Estimates, from a fitted model

Columns: ML-estimated forbidden gap [electron-volts]; ML-estimated low-frequency dielectric constant; ML-estimated atomic volume [Å³]
Na2In2SiTe6 = 1.76, 10.9, 33.7
TlIn0.82Ga0.18Se2 = 1.55, 25.0, 27.7
HgIn0.6Cr1.4S4 = 1.21, 16.4, 20.0
KBiTe2 = 0.58, 34.0, 36.3
Zn2AsN3 (P63mc, no. 186) = 2.83, 10.2, 11.61
LaO8Te2V = 2.84, 20.3, 14.56
Co0.61Ni0.39TiO3 = 2.23, 19.7, 10.29
Li1.8Na0.2H2SeO5 (P21) = 5.51, 5.6, 11.35
La3Lu0.94Pr0.06Se6 = 1.31, 21.5, 26.7
Yb2Ba3SnSe8 (Pnma) = 1.48, 15.8, 29.3
Eu3Lu3Ga2FeS13 = 1.67, 13.9, 21.6
Ag1.56Li0.44Se = 0.81, 16.6, 20.4
RbCdSiO3F = 5.06, 8.9, 15.26
InCrSe3 (R-3m, no. 166) = 0.84, 16.2, 23.0
La2GeTe4 = 0.65, 34.1, 31.5
ZnIn2Se3.09Te0.91 = 1.71, 10.7, 28.2
K2MgSi3Se8 = 2.96, 8.4, 27.5
hexagonal samarium trihydride (P-3c1, no. 165) = 2.47, 18.7, 10.36
Gd2Bi3S7I = 1.33, 38.8, 25.7
Li6AsO5Br = 5.49, 7.0, 11.81
In2SiGeS6 (Fdd2, no. 43) = 2.34, 13.4, 22.8
MgSnP2 = 1.92, 10.8, 24.7
Rb2Sn2Cd3S8 = 2.56, 9.3, 28.0
Li3GdC3O9 = 6.44, 7.8, 10.57